Estimates from a network trained on simulations for known or invented materials.

We ran ML-r2SCAN+rVV10 with HSE06 band edges on hexagonal AlN (10-10) grown on cubic Lu2O3 (100) and found that its valence-band edge of AlN above that of Lu2O3 is 0.65 eV. We ran ML-r2SCAN+rVV10 with HSE06 band edges on tetragonal LaOF (101) grown on trigonal La2O2Se (0001) and found that its valence-band edge of LaOF above that of La2O2Se is -1.68 eV. We ran ML-r2SCAN+rVV10 with HSE06 band edges on orthorhombic Y3GaO6 (110) grown on orthorhombic GeAsSe (001) and found that its valence-band edge of Y3GaO6 above that of GeAsSe is -0.39 eV. When Pm-3m CsCl(110) on Cmc21 Al4CO4(110) is calculated with ML-r2SCAN+rVV10 with HSE06 band edges, the valence-band edge of CsCl above that of Al4CO4 is -1.02 eV. When tetragonal MgF2 (110) grown on scheelite-type CaZnF4 (101) is calculated with ML-r2SCAN+rVV10 with HSE06 band edges, the valence-band edge of MgF2 above that of CaZnF4 is -0.48 eV. We ran ML-r2SCAN+rVV10 with HSE06 band edges on rhombohedral Ga3PO7 (11-20) grown on cubic TiNiSn (110), fit 2 and found that its valence-band edge of Ga3PO7 above that of TiNiSn is -3.60 eV. When rhombohedral B (10-11) grown on cubic GaP (110) is calculated with ML-r2SCAN+rVV10 with HSE06 band edges, the valence-band edge of B above that of GaP is 0.68 eV. When cubic RuSi (110) grown on cubic AlAs (100) is calculated with ML-r2SCAN+rVV10 with HSE06 band edges, the valence-band edge of RuSi above that of AlAs is 0.79 eV. When cubic Rb2O (110) grown on orthorhombic CaTiO3 (100) is calculated with ML-r2SCAN+rVV10 with HSE06 band edges, the valence-band edge of Rb2O above that of CaTiO3 is 2.30 eV. When trigonal La2O2S (01-11) grown on InSe (0001) (P-6m2) is calculated with ML-r2SCAN+rVV10 with HSE06 band edges, the valence-band edge of La2O2S above that of InSe is -0.04 eV. We ran ML-r2SCAN+rVV10 with HSE06 band edges on cubic Cs2TeCl6 (100) grown on SiO2 (001) (I-42d) and found that its valence-band edge of Cs2TeCl6 above that of SiO2 is 3.36 eV. When cubic AlP (110) grown on cubic CsH (110) is calculated with ML-r2SCAN+rVV10 with HSE06 band edges, the valence-band edge of AlP above that of CsH is 0.65 eV.